Estimated by a model fitted to DFT

compound  space group  system  theory  binding energy (positive if they attract) (between neutral defects) [eV]
cubic Y2O3  Ia-3  Ge on Y's site next to interstitial K  ML-HSE  3.19